Surrogate-model predictions for real and hypothetical materials (not first-principles results).

amorphous SiO2/HfO2 with an oxide layer of 75% Eu and 25% Be by ML-r2SCAN (remark: a learned potential made the glass; this method failed a lab check; the HfO2 is largely crystalline) -> Vth change -0.345 V
Cr1 F6 Na1 in R-3, #148 by ML-r²SCAN+U+rVV10 -> shear modulus μ 12.2 GPa
Cu8 Hf3 Sm2 Sn3 Tl1 in P3m1, #156 by ML-r2SCAN -> plasma frequency 2.30 eV
As1 C2 S3 Y6 in C2/m, #12 by ML-r2SCAN -> predicted bandgap 0.00 eV
(1 0 1)-oriented I4 Na2 Te1 surface in C2/m, #12 by ML-r²SCAN+rVV10 -> valence band maximum below the vacuum level 5.90 eV
Cd5 Po3 S4 Se4 in R-3, #148 by ML-r2SCAN -> r2SCAN electronic dielectric constant 11.2
CdS0.9375Te0.0625/Al0.1875Ga0.8125Sb on InP(001) by ML-HSE06 with spin–orbit coupling (remark: this method failed a lab check) -> valence-band offset (CdS0.9375Te0.0625 minus Al0.1875Ga0.8125Sb) -1.85 eV
Ga0.9375Al0.0625N/Ga0.875In0.125N heterojunction, coherently strained to (10−10)-oriented Al0.1875Ga0.8125N by ML-HSE06 with spin–orbit coupling (remark: this method failed a lab check) -> conduction-band offset (In0.125Ga0.875N minus Al0.0625Ga0.9375N) -0.39 eV
K2Ga2TeS3 in C2 by ML-r2SCAN -> κL (avg., isotopically pure, 300 K, r2SCAN-BTE) 0.70 W/(m K)
Te-La-As-Sb glass (37 at.% La, 12 at.% As and 10 at.% Sb, balance Te) by ML-r2SCAN (remark: a learned potential made the glass) -> dielectric constant κ (static) 26.3
Ga1 In3 Se4 in P3m1, #156, In-on-Se antisite defect (In_Se) by ML-r²SCAN with HSE06 band edges (remark: further charges may be stable) -> charge-state transition level (0/−) referenced to the VBM 0.86 eV
Hg0.25Cd0.5Mg0.25S0.5Se0.375Te0.125/Zn0.25Cd0.5625Mg0.1875Te heterojunction, coherently strained to (001)-oriented Zn0.5Cd0.5Te by ML-HSE06 with spin–orbit coupling (remark: this method failed a lab check) -> valence-band offset (Hg0.25Cd0.5Mg0.25S0.5Se0.375Te0.125 minus Zn0.25Cd0.5625Mg0.1875Te) -0.48 eV
Cs2Ti in P6/mmm, (11-22) surface by ML-r2SCAN -> work function φ 1.96 eV
(10-12)-oriented Fe1 Ga1 Ni1 surface in P63/mmc, #194 by ML-r2SCAN -> surface formation energy 1.69 J/m²
Sr(111) on top of PtSi(111) by ML-r²SCAN+rVV10 (remark: this method failed a lab check) -> ideal work of separation (W_sep) 2.37 J/m²
C1 Ca23 Y6 in Fm-3m, #225 by ML-r2SCAN -> ρ(300 K) 93 μΩ-cm
Ba4 O12 Pu3 Ti1 in R3m, #160 by ML-HSE06 -> predicted bandgap 2.78 eV
monolayer GeS on Ir(110) by ML-r²SCAN+rVV10 with HSE06 band edges (remark: this method failed a lab check) -> barrier height ΦBn 0.91 eV
Cs2 Mo3 O8 in P63mc, #186, at 300 K by ML-r²SCAN+U -> monoisotopic lattice thermal conductivity 2.14 W/(m K)
monolayer α-In2Se3 (octahedral In down) on VS2 by ML-r²SCAN+rVV10 -> unrelaxed W_sep 0.25 J/m²
(1 2 1)-oriented Be2 Cl1 H3 O3 surface in P21/m, #11, from the bulk band edges by ML-r²SCAN+rVV10 -> valence band maximum below the vacuum level 7.93 eV
TiFeGe2 in P4/nmm, (001) surface by ML-r2SCAN -> surface formation energy 1.36 J/m²
Ag3 S6 Sr2 U1 in C2/m, #12 by ML-r²SCAN+rVV10 -> ΔHf -1.31 eV/atom
Ga0.875In0.125Sb/Hg0.375Mg0.625S0.5625Se0.4375 heterojunction, coherently strained to (001)-oriented InP by ML-HSE06 with spin–orbit coupling (remark: this method failed a lab check) -> valence-band offset (In0.125Ga0.875Sb minus Hg0.375Mg0.625S0.5625Se0.4375) 2.05 eV
Si33.3Ca2.5O54.6N9.6 glass by ML-r²SCAN+rVV10 (remark: a learned potential made the glass) -> density 2.43 g/cm^3
Si(111)–EuSi2 interface, with segregated S by ML-r2SCAN -> areal energy density of the interface 0.07 J/m²
O11 P1 Ru1 Ta3 in P4/n, #85 by ML-r²SCAN+U -> electronic part of the relative permittivity (εel) 5.80
F12 Sb2 Sr1 in P-1, #2, W substitutional on Sb (W_Sb) by ML-r²SCAN+rVV10 with HSE06 band edges (remark: further charges may be stable) -> charge-state transition level (+/0) referenced to the VBM 4.80 eV
Cu2 Mn1 S4 Si1 in Pmn21, #31 by ML-r2SCAN -> static dielectric constant 8.9
TiZn2 in Pnma by ML-r²SCAN, quasi-harmonic to first order -> direction-averaged linear expansion coefficient αL(300 K) computed with the r2SCAN functional 14.0 10⁻⁶/K
Cu(111) on Pd-ended PdCoO2(0001) (delafossite structure) by ML-r²SCAN+rVV10 (remark: this method failed a lab check) -> ideal work of separation (W_sep) 4.15 J/m²
(11-20)-oriented Ge1 S4 Si1 Zn4 surface in R3m, #160 by ML-RPBE -> RPBE adsorption energy of O 0.13 eV